Machine-learning estimates, not calculations

## P4/nmm TaMoN(001) on I4/m Ti4O5(100)
ML-estimated r²SCAN+rVV10 results
ideal work of separation (W_sep): 1.93 J/m2

## orthorhombic Nb5B6(010)/cubic ZnSe2(100)
ML-estimated r²SCAN+rVV10 results
remark: this method failed a lab check: work of separation
ideal work of separation (W_sep): 3.5 J/m2

## hexagonal TaB2(10-11)/hexagonal SrPd5(10-10)
ML-estimated r²SCAN+rVV10 results
ideal work of separation (W_sep): 3.48 J/m2

## P4/mmm TiAl(101) on Fm-3m BaF2(111)
ML-estimated r²SCAN+rVV10 results
remark: this method failed a lab check: work of separation
ideal work of separation (W_sep): 0.69 J/m2